Values estimated by a neural network for real and hypothetical materials (not calculations):

ZnCl2 in P-3m1, No. 164 by ML-DFT (r2SCAN) -> estimated energy band gap 4.77 eV
interface between HfGa2 and α-Ga2O3 (0001) by ML-r2SCAN with HSE06 band edges (remark: this method failed a lab check) -> electron injection barrier 0.20 eV
PtGe (001)/WC (11-20) interface by ML-r2SCAN+rVV10 (remark: this method failed a lab check) -> work per unit area to separate the interface into two free surfaces 3.15 J/m2
La12Al2GaBi3As6 in P2_1/m, No. 11 by ML-DFT (r2SCAN) -> elastic shear modulus 31.1 GPa